# Properties predicted by machine learning for real and hypothetical materials

We ran ML-r²SCAN with HSE06 band edges on a Se-on-Fe antisite defect in ordered FeSe0.875S0.125 [No. 216] (remark: further charges may be stable) and found that its trap level Et − Ev (+1/0) is 0.47 eV.
When CuVSe2 [No. 194] is calculated with ML-r²SCAN, the ΔHf is -0.56 eV atom⁻¹.
We ran ML-r²SCAN+rVV10 on single-layer α-In2Se3 (octahedral In down) supported on In (101) and found that its energy per unit area to separate the interface into unrelaxed slabs is 0.54 J/m2.
When the (1 0 -1) facet of BaSe2 [No. 15] (from the bulk band edges) is calculated with ML-HSE, the IP is 5.15 eV.
We ran ML-r²SCAN on Ni4Pd13Sn3 [No. 25] and found that its predicted band gap is 0.00 eV.
When the (1 0 0) facet of Sr4PtAsO [No. 107] is calculated with ML-r²SCAN, the surface energy is 0.56 J/m2.
When Cd0.1875Mg0.8125S/Hg0.3125Zn0.6875S0.9375Se0.0625 on GaAs(001) is calculated with ML-HSE06 + spin-orbit coupling (remark: this method failed a lab check), the CBO (Hg0.3125Zn0.6875S0.9375Se0.0625 relative to Cd0.1875Mg0.8125S) is -0.93 eV.
When the (1 1 2) facet of Y11In15NiPt7 [No. 63] is calculated with ML-r²SCAN, the meta-GGA (r2SCAN) adsorption energy for *H is -0.71 eV.